monoclinic UO₆Se(1 0 1) (P2₁/c, No. 14) by ML-r²SCAN → ionisation energy 8.65 eV
orthorhombic AgYBr₂F₂(1 0 0) (Cmmm, No. 65) by ML-r²SCAN → ionisation energy 6.69 eV
Na2Ag2S3 (C2/m), (110) surface by ML-r2SCAN+rVV10 → ionisation energy 4.28 eV
orthorhombic InSeS(1 0 1) (Pnma, No. 62) by ML-r²SCAN → ionisation energy 5.70 eV
monoclinic ScTeO₄(0 1 0) (C2/c, No. 15) by ML-r²SCAN → ionisation energy 6.16 eV
NaHf2N3 (Cmcm), (110) surface by ML-r²SCAN → ionisation energy 3.83 eV
monoclinic ScSiO₂N(2 0 1̄) (C2/m, No. 12) by ML-r²SCAN → ionisation energy 6.33 eV
Zn2Al2Te5 (C2), (110) surface by ML-r2SCAN+rVV10 → ionisation energy 5.58 eV
triclinic RbAsO₃(0 0 1) (P1̄, No. 2) by ML-r²SCAN → ionisation energy 6.28 eV
monoclinic Zn₂TeS(0 1 0) (Cm, No. 8) by ML-r2SCAN+rVV10 → ionisation energy 5.71 eV
monoclinic ThCrSrN₄(2 1 0) (P2₁/m, No. 11) by ML-r²SCAN → ionisation energy 4.16 eV
hexagonal KRbSe₂(213̄0) (P6̄2m, No. 189) by ML-r2SCAN+rVV10 → ionisation energy 3.16 eV
triclinic Y₂H₃C₇N₉(1̄ 1 1) (P1, No. 1) by ML-r²SCAN → ionisation energy 6.25 eV
orthorhombic WBaSe₄(1 0 0) (Pnma, No. 62) by ML-r2SCAN+rVV10 → ionisation energy 5.36 eV
tetragonal MnFe₃Se₄(1 0 2) (I4̄2m, No. 121) by ML-r²SCAN → ionisation energy 5.20 eV
orthorhombic BaLiCl₃(2 1 0) (Pnma, No. 62) by ML-r²SCAN → ionisation energy 7.25 eV
cubic WMnBa₂O₆(1 1 1) (Fm3̄m, No. 225) by ML-r²SCAN → ionisation energy 2.97 eV
monoclinic BiSbSe₃(0 0 1) (P2/m, No. 10) by ML-r2SCAN+rVV10 → ionisation energy 5.77 eV
Ca2TeSe (R-3m), (20-25) surface by ML-r2SCAN+rVV10 → ionisation energy 4.84 eV
Li3TaO4 (I-43m), (100) surface by ML-r²SCAN → ionisation energy 6.16 eV
monoclinic SbHo₃Te₆(1 0 2̄) (P2₁/m, No. 11) by ML-r2SCAN+rVV10 (remark: 4f levels left out) → ionisation energy 5.11 eV
monoclinic AlFr₆Sb₃(1 0 2) (P2₁/m, No. 11) by ML-r2SCAN+rVV10 → ionisation energy 2.03 eV
triclinic MoLi₃KO₅(0 1 0) (P1̄, No. 2) by ML-r2SCAN+U → ionisation energy 4.82 eV
triclinic TaZnO₃F(1 1 0) (P1̄, No. 2) by ML-r2SCAN+U → ionisation energy 7.89 eV